crystal  functional  remark  barrier height for holes going from the film to the substrate [eV]
film of I-42d CuBSe2(103) on P63mc CdSe(10-10)  ML-r²SCAN+rVV10 with HSE06 band edges  -  0.67
film of R-3m RbDyS2(10-11) on Pm-3m LaAlO3(110)  ML-r²SCAN+rVV10 with HSE06 band edges  4f levels left out  1.60
film of Fm-3m NaCl(110) on P42/mnm SnO2(100)  ML-r²SCAN+rVV10 with HSE06 band edges  -  0.07
P-4m2 AlGaAs2(001) [zincblende (100)] on Pnma Ca3AsN(100)  ML-r²SCAN+rVV10 with HSE06 band edges  -  -0.15
P4/nmm BiOF(001) on I4/m Ga2Te5(100)  ML-r²SCAN+rVV10 with HSE06 band edges  -  -1.68
film of P4/nmm BaHBr(001) on R-3 CaPtF6(01-12)  ML-r²SCAN+rVV10 with HSE06 band edges  -  2.72
film of Pm-3m CsAu(110) on R-3m Tl2O(0001)  ML-r²SCAN+rVV10 with HSE06 band edges  -  0.84
film of I4/m Ga2Te5(100) on P63/mmc GaS(0001)  ML-r²SCAN+rVV10 with HSE06 band edges  -  0.12
film of Pnma LaCrO3(110) on P-1 CaGe2O5(10-1)  ML-r²SCAN+rVV10 with HSE06 band edges  -  1.37
Fm-3m Cs2PtCl6(110) on Pnma PbBr2(100)  ML-r²SCAN+rVV10 with HSE06 band edges  -  -0.53
film of R-3m KNdS2(10-14) on Fm-3m CrN(100)  ML-r²SCAN+rVV10 with HSE06 band edges  4f levels left out  -1.22
film of P-6m2 GaSe(0001) on I-42d ZnSnSb2(100)  ML-r²SCAN+rVV10 with HSE06 band edges  -  -0.92
film of Fm-3m NaF(100) on I-42m Cu2CdSnTe4(001)  ML-r²SCAN+rVV10 with HSE06 band edges  -  -4.45
film of P-3m1 La2O2S(0001) on Fd-3m C(111)  ML-r²SCAN+rVV10 with HSE06 band edges  -  -0.72
film of Pm-3m KMgF3(100) on R-3m RbLaSe2(11-20)  ML-r²SCAN+rVV10 with HSE06 band edges  -  -4.79
film of I-42d CuBSe2(101) on F-43m AlP(110)  ML-r²SCAN+rVV10 with HSE06 band edges  -  0.93